Properties predicted by machine learning for real and hypothetical materials (not simulated directly).

Fm-3m NbC(100) on C2/c LuTaO4(110) was studied in ML-r²SCAN+rVV10 with HSE06 band edges (remark: this method failed a lab check), where its electron barrier equals 1.9 eV.

a sodium(110) [Im-3m] contact on copper(I) iodide (110) [F-43m] was studied in ML-r²SCAN+rVV10 with HSE06 band edges (remark: this method failed a lab check), where its electron barrier equals 1.0 eV.

Within ML-r²SCAN+rVV10 with HSE06 band edges, a platinum silicide (101) [Pnma] contact on Na2HgO2(001) [I4/mmm] (remark: this method failed a lab check) is found to have an electron barrier of 1.5 eV.

a tantalum hemicarbide (10-10) [P-3m1] contact on calcium sulfide (100) [Fm-3m] was studied in ML-r²SCAN+rVV10 with HSE06 band edges (remark: this method failed a lab check), where its electron barrier equals 0.4 eV.

Within ML-r²SCAN+rVV10 with HSE06 band edges, a niobium monoboride (010) [Cmcm] contact on tungsten diselenide (0001) [P63/mmc] (remark: this method failed a lab check) is found to have an electron barrier of 0.5 eV.

a titanium nitride (100) [Fm-3m] contact on RuAl2(111) [Fddd] was studied in ML-r²SCAN+rVV10 with HSE06 band edges (remark: this method failed a lab check), where its electron barrier equals 0.9 eV.

Within ML-r²SCAN+rVV10 with HSE06 band edges, Fm-3m Co(111) on Pm-3m KMgH3(110) (remark: this method failed a lab check) is found to have an electron barrier of 0.6 eV.

a titanium trialuminide (001) [I4/mmm] contact on Ba2PdF6(111) [Cmce], coincidence cell 2 was studied in ML-r²SCAN+rVV10 with HSE06 band edges (remark: this method failed a lab check), where its electron barrier equals 1.2 eV.

a niobium(110) [Im-3m] contact on silver(III) oxide (010) [Fdd2] was studied in ML-r²SCAN+rVV10 with HSE06 band edges (remark: this method failed a lab check), where its electron barrier equals 0.3 eV.

a titanium digermanide (111) [Fddd] contact on zinc selenide (110) [F-43m] was studied in ML-r²SCAN+rVV10 with HSE06 band edges (remark: this method failed a lab check), where its electron barrier equals 1.0 eV.

Within ML-r²SCAN+rVV10 with HSE06 band edges, P63/mmc Ti2AlN(0001) on P63/m AcCl3(10-10) (remark: this method failed a lab check) is found to have an electron barrier of 1.6 eV.

Within ML-r²SCAN+rVV10 with HSE06 band edges, a titanium disilicide (010) [Fddd] contact on Li2AgSb(100) [F-43m] (remark: this method failed a lab check) is found to have an electron barrier of 0.9 eV.